Estimates only: a machine-learned model predicted what each named method would give, and no value below is a calculation or measurement. Some random noise has been added.

Going by estimated DFT-HSE06, the binding energy of the complex (neutral pair from neutral constituents, positive if bound) for a complex of interstitial nickel and germanium-site scandium in zinc-blende SiGe (#216, ordered alloy) should be 2.8 eV.
In estimated DFT-HSE06, the binding energy E_b for neutral pair from neutral constituents (positive = bound) associated with Ru on Si's site next to interstitial N in zinc-blende SiGe (F-43m, an ordered alloy) is 1.1 eV.
As for Zr_Si–O_i in zinc-blende Si0.5Ge0.5 (ordered arrangement of the alloy atoms), the complex binding energy for neutral pair from neutral constituents (> 0 is attractive) with estimated DFT-HSE06 comes out at 1.15 eV.
In the case of the complex formed when an interstitial Ru atom joins a single SnV defect in Si, the trapping energy (energy released when the neutral cluster binds one more neutral interstitial) from estimated DFT-HSE06 is 3.5 eV.
Based on estimated DFT-HSE06, the neutral-interstitial binding energy for an interstitial Ru atom attached to a dopant-vacancy complex of composition Mg4V in diamond-cubic germanium is estimated at 2.5 eV.
